Neural-network predictions for known or invented materials:

ML-r²SCAN+rVV10 predicts that amorphous La2O3–Ta2O5 (64 mol% La2O3, 36 mol% Ta2O5) (remark: a learned potential made the glass) has a density of 7.03 g/cm³.
ML-r²SCAN predicts that NbCrMo2 [P4/mmm] has an estimated band gap of 0.00 eV.